1. Mo(100)–ML antimonene interface: ML-r²SCAN+rVV10 with HSE06 band edges (remark: this method failed a lab check) Schottky barrier to the conduction band 1.09 eV
2. VSe₂–ML BiOI interface: ML-r²SCAN+rVV10 with HSE06 band edges (remark: this method failed a lab check) Schottky barrier to the conduction band 0.38 eV
3. Cd(101̄0)–ML ZrNCl interface: ML-r²SCAN+rVV10 with HSE06 band edges (remark: this method failed a lab check) Schottky barrier to the conduction band 0.16 eV
4. RhTe₂–ML GeS interface: ML-r²SCAN+rVV10 with HSE06 band edges (remark: this method failed a lab check) Schottky barrier to the conduction band 1.71 eV
5. AuAl₂(111)–ML MoTe₂ interface: ML-r²SCAN+rVV10 with HSE06 band edges (remark: this method failed a lab check) Schottky barrier to the conduction band 0.54 eV
6. graphite–ML BiOCl interface: ML-r²SCAN+rVV10 with HSE06 band edges (remark: this method failed a lab check) Schottky barrier to the conduction band -0.01 eV
7. Mo(110)–ML SnSe interface: ML-r²SCAN+rVV10 with HSE06 band edges (remark: this method failed a lab check) Schottky barrier to the conduction band 0.70 eV
8. NbN(100)–ML PbI₂ interface: ML-r²SCAN+rVV10 with HSE06 band edges (remark: this method failed a lab check) Schottky barrier to the conduction band 0.09 eV